Output of a DFT surrogate for materials that may not exist:

formula  space group  theory  remark  result
Ti3NbIn2  #65  ML-r2SCAN meta-GGA  -  unscreened plasma energy of free electrons 2.2 eV
ScNiSn  #190  ML-r2SCAN meta-GGA  -  Young's modulus 158 GPa
LiAuGe2Cl6  #1  ML-DD-r²SCANH with spin-orbit coupling  -  excess of the least direct gap over the band gap by DD-r2SCANH 0.10 eV
Au(111) bonded to SrO-terminated SrTiO3(001)  -  ML-r²SCAN+rVV10  this method failed a lab check  contact angle 112 degrees